Machine-learning estimates, not calculations

According to surrogate r2SCAN+rVV10, rhombohedral RbLaS2 (0001) grown on cubic Si (111) has a work of interfacial separation of 0.31 J/m^2.
At the surrogate r2SCAN+rVV10 level, rhombohedral Bi (01-12) grown on orthorhombic ScGe (111) shows a work of interfacial separation of 0.96 J/m^2.